Crystal, Functional, Remark, Work of separation per unit area [J/m^2]
rhodium monotelluride (10-10) [P6_3/mmc]/MgB9N(10-11) [R-3m] stack, ML-r2SCAN+rVV10, this method failed a lab check, 1.88
R3c ZnSnO3(11-20) on R-3m La2GeI2(0001), ML-r2SCAN+rVV10, this method failed a lab check, 0.32
Cmcm CrB(111) on Pm-3m SrMg(100), ML-r2SCAN+rVV10, this method failed a lab check, 2.43
V3Sn(100) [Pm-3n]/calcium oxide (100) [Fm-3m] stack, ML-r2SCAN+rVV10, this method failed a lab check, 1.34
"Cmc21 Bi2SiO5(100) on P63mc AlN(10-10), fit 2", ML-r2SCAN+rVV10, this method failed a lab check, 2.73
YCo5(10-10) [P6/mmm]/nickel monoaluminide (110) [Pm-3m] stack, ML-r2SCAN+rVV10, this method failed a lab check, 3.58
copper indium sulfide (101) [I-42d]/KYS2(0001) [R-3m] stack, ML-r2SCAN+rVV10, this method failed a lab check, 0.31
platinum(111) [Fm-3m]/yttrium indium oxide (11-20) [P6_3cm] stack, ML-r2SCAN+rVV10, this method failed a lab check, 1.55
scandium trialuminide (111) [Pm-3m]/cobalt(II) oxide (100) [Fm-3m] stack, ML-r2SCAN+rVV10, this method failed a lab check, 1.82
Fm-3m MgO(100) on Cmcm InVO4(001), ML-r2SCAN+rVV10, this method failed a lab check, 1.17
hafnium oxide (101) [P4_2/nmc]/silver aluminum telluride (101) [I-42d] stack, ML-r2SCAN+rVV10, this method failed a lab check, 0.76
R-3m As(0001) on Cmcm MgTi2O5(001), ML-r2SCAN+rVV10, this method failed a lab check, 0.39